ML-r²SCAN gives the (001) surface of WNb3 [Cmcm] a scalar surface stress ½ Tr f (positive if tensile) of 2.50 N/m.